Machine-learning estimates, not calculations

| crystal | theory | remark | work of separation [J/m2] |
|---|---|---|---|
| Fm-3m DyH2(110) on P63/mmc ZrNi3(0001) | ML-predicted r²SCAN+rVV10 | - | 2.45 |
| cubic HfRu(100)/hexagonal YCu5(0001) interface | ML-predicted r²SCAN+rVV10 | - | 3.91 |
| cubic LaS(100)/tetragonal CoSn2(101) interface | ML-predicted r²SCAN+rVV10 | - | 1.38 |
| cubic LaMg3(100)/monoclinic Ca3V2O8(100) interface | ML-predicted r²SCAN+rVV10 | this method failed a lab check: work of separation | 1.25 |
| hexagonal Lu(0001)/trigonal Pd3P2S8(0001) interface | ML-predicted r²SCAN+rVV10 | this method failed a lab check: work of separation | 3.3 |
| orthorhombic BaPd(010)/hexagonal Zr5Al3C(10-10) interface | ML-predicted r²SCAN+rVV10 | - | 1.61 |
| cubic Ag(100)/tetragonal Nb3Si(100) interface | ML-predicted r²SCAN+rVV10 | - | 2.54 |
| Fm-3m Pd(100) on Fd-3m Lu2Ti2O7(100) | ML-predicted r²SCAN+rVV10 | this method failed a lab check: work of separation | 1.08 |
| orthorhombic Rb2PtS2(001)/trigonal Ge2Sb2Te5(0001) interface | ML-predicted r²SCAN+rVV10 | - | 0.34 |
| tetragonal TiAl3(112)/orthorhombic Sr2Si(001) interface | ML-predicted r²SCAN+rVV10 | this method failed a lab check: work of separation | 1.41 |
| monoclinic ZrTe3(001)/rhombohedral Mo3Te4(11-20) interface | ML-predicted r²SCAN+rVV10 | - | 0.26 |
| orthorhombic Cu3Al(100)/orthorhombic NiGe(001) interface | ML-predicted r²SCAN+rVV10 | - | 2.58 |
| hexagonal FeSn(10-10)/cubic Si(100) interface | ML-predicted r²SCAN+rVV10 | this method failed a lab check: work of separation | 2.12 |
| rhombohedral HgIn(10-14)/orthorhombic SrHfO3(010) interface | ML-predicted r²SCAN+rVV10 | this method failed a lab check: work of separation | 0.77 |
| cubic HfRu(110)/orthorhombic PdSi(111) interface | ML-predicted r²SCAN+rVV10 | - | 3.91 |
| tetragonal Ta4N5(100)/cubic Ir(110) interface | ML-predicted r²SCAN+rVV10 | - | 3.97 |
| tetragonal In(110)/orthorhombic SrH2(011) interface | ML-predicted r²SCAN+rVV10 | this method failed a lab check: work of separation | 0.7 |
| orthorhombic IrGe(001)/tetragonal In(101) interface | ML-predicted r²SCAN+rVV10 | - | 1.87 |
| Sr(001)/tugarinovite-structured MoO2(010) | ML-predicted r²SCAN+rVV10 | this method has passed no lab check, and failed one on pairs that react | 2.25 |
| P63mc CdS(11-20) on Pa-3 MgTe2(100) | ML-predicted r²SCAN+rVV10 | - | 0.91 |
| Pm-3n Nb3Te(111) on P63/mmc MnTe(0001) | ML-predicted r²SCAN+rVV10 | this method failed a lab check: work of separation | 1.83 |
| cubic Ir(110)/hexagonal ZrB2(10-11) interface | ML-predicted r²SCAN+rVV10 | - | 5.06 |
| V(110)/molybdenum disilicide-structured MoSi2(101) | ML-predicted r²SCAN+rVV10 | this method has passed no lab check, and failed one on pairs that react | 4.59 |
| hexagonal ScB2(0001)/cubic Ir(110) interface | ML-predicted r²SCAN+rVV10 | - | 5.8 |